{"compound": "TiHg2As5H4CN5", "space_group": "P21/c", "method": "ML-r2SCAN+rVV10", "ΔEf [eV per atom]": -0.24}